Crystal  Method  Remark  Predicted E_g excluding tail states [eV]
amorphous Ge28Sb8Se54Te10  ML-r2SCAN+D3  a learned potential made the glass  1.49